Machine-learning estimates for real and hypothetical materials:

Sc8Si5 in I4/mcm | ML-r2SCAN meta-GGA | modulus of rigidity 55 GPa
Pt4Pd2Al2B in P4/mmm | ML-r2SCAN meta-GGA | B_0 217 GPa
BiSiOx glass (Bi:Si = 86:14) | ML-r2SCAN meta-GGA (remark: a learned potential made the glass) | static relative permittivity ε_r 24
Ge–Se–S glass (31 at.% Ge, 37 at.% Se and 32 at.% S) | ML-r²SCAN+D3 (remark: a learned potential made the glass) | formation energy per atom (ΔE_f) -0.2 eV/atom
SrPdIr5SnB in Imm2, (010) surface | ML-r2SCAN meta-GGA | surface energy σ 1.7 J/m²
AlPdTa6(312) slab in Pm-3 | ML-r2SCAN meta-GGA | work function 4.0 eV
amorphous Nb0.7Ga0.3O2.2 on InGaAs2 | ML-r²SCAN with hybrid band edges (remark: a learned potential made the glass; this method failed a lab check) | electron injection barrier 1.7 eV
Ge/Si0.59375Ge0.40625 heterojunction (substrate: Si0.875Ge0.125(001)) | ML-HSE06 + SOC (remark: this method failed a lab check) | band offset CBM(Si0.59375Ge0.40625) − CBM(Ge) -0.3 eV